Surrogate-model predictions

With ML-r2SCAN+rVV10, we obtain for the R-3m BaGeF6(11-20)/I4/mmm SrO2(001) interface a separation work of 0.4 J m⁻². Calculations on the P63/mmc NiSb(10-10)/Pbcn MgNb2O6(100) interface with ML-r2SCAN+rVV10 (remark: this method failed a lab check: work of separation) yield a separation work of 0.6 J m⁻². With ML-r2SCAN+rVV10, we obtain for the Pnma BaCO3(100)/Pmc21 InGaN2(100) [wurtzite (11-20)] interface a separation work of 0.8 J m⁻². With ML-r2SCAN+rVV10, we obtain for the P63/mmc TaS2(0001)/Fm-3m YH2(111) interface a separation work of 2.1 J m⁻².